Estimated by a model fitted to DFT

A Li atom at an interstitial site beside a Fe atom occupying a Hf site in monoclinic HfO2 was studied in estimated HSE06, where its reaction energy gain for Fe_Hf(0) + Li_i(+1) → Fe_Hf–Li_i(+1) equals 0.39 eV.